| Crystal | Space group | Case | Theory | Remark | Result |
|---|---|---|---|---|---|
| intermetallic Pd5Ga6 | Immm, No. 71 | palladium–gallium anti-site defect pair, charge: 0 | ML-DFT (r2SCAN) | - | close anti-site pair energy 0.88 eV |
| BaGe4O9 | P-6c2, No. 188 | oxygen-site tellurium (TeO) | ML-hybrid DFT (HSE06) | further charges may be stable | (0/+) thermodynamic transition level above the valence band edge 2.10 eV |
| Li3SbO4 | P2/c | - | ML-hybrid DFT (HSE06) | - | ion-clamped dielectric constant 3.19 |
| LaAlxSc1−xO3 (x = 0.75)/KTaO3 interface on a (001) CaHfO3 substrate | - | - | an ML model of a dielectric-dependent hybrid with spin–orbit coupling | this method failed a lab check | conduction band offset of KTaO3 with respect to LaAl0.75Sc0.25O3 -2.32 eV |
| copper aluminum arsenide (Cu3AlAs2) | P3m1, No. 156 | - | ML-r2SCAN+rVV10 | - | ΔE_f -0.07 eV per atom |
| CrSi/Si (001) Schottky contact, with Ir segregated at the interface | - | - | ML-DFT (r2SCAN) | - | interface energy E_int 1.17 J/m^2 |
| C18H18N2O8(100) | P-1, No. 2 | - | ML-DFT (r2SCAN) | - | r2SCAN-calculated hydrogen adsorption energy ΔE_H 0.23 eV |
| potassium chromium fluoride (K2CrF6) | P-3m1, No. 164 | - | ML-r2SCAN and HSE06 | - | low-frequency dielectric constant 6.9 |
| C12H16Br2Bi2Na2O7S2 | C2, No. 5 | - | ML-r2SCAN+rVV10 | - | CBM effective mass 3.0 m0 |
| Si12PbO24 | Pmma, No. 51 | vacancy on the oxygen sublattice (VO) | ML-DD-RSH-CAM | further charges may be stable | (0/+) thermodynamic transition level above the valence band edge 3.18 eV |
| bismuth magnesium sulfide (BiMgS2) | R-3m, No. 166 | (0001) facet | ML-r2SCAN+rVV10 | - | work function 4.40 eV |
| BaPbP2O8 | P-3, No. 147 | - | ML-hybrid DFT (HSE06) | - | predicted bandgap energy 3.86 eV |